ML-r2SCAN+rVV10 gives Mg₃ZnSc₈Se₁₆ (magnesium zinc scandium selenide) (space group R3m) a shear modulus of 24 GPa.
ML-r2SCAN+rVV10 gives the (102̄) face of Cs₂H₂N (space group C2) a work function φ of 1.9 eV.